SrCaMg2O4 [I4mm], interstitial Cl; an ML model of the study of a defect (r²SCAN, against HSE06's band edges) (remark: further charges may be stable); defect's formation energy in mid-gap, under the growth that favours it 4.59 eV
PaNa₅S₅ [C2/m], sulfur vacancy (VS), optimal growth conditions for forming the defect; ML-r²SCAN with HSE06 band edges (remark: further charges may be stable); formation energy with Fermi level in mid gap 0.46 eV
TiWO5 [I4/m], interstitial O, in the growth that favours it most; ML-r²SCAN+rVV10 with HSE06 band edges (remark: further charges may be stable); formation energy with Fermi level in mid gap 2.30 eV
CaMg3Al2Te7 [P1], Te on Al's site, in the growth that favours it most; ML-r²SCAN+rVV10 with HSE06 band edges (remark: further charges may be stable); formation energy with Fermi level in mid gap 1.49 eV